Machine-learning estimates for materials that may not exist

formula; symmetry; method; remark; result
Mo16Co13Si19; Amm2, orthorhombic; ML-r²SCAN; -; incompressibility 259 GPa
ZrSiTe/PdS2 monolayer; -; ML-r²SCAN+rVV10 with HSE06 band edges; this method failed a lab check; n-type Schottky barrier 0.9 eV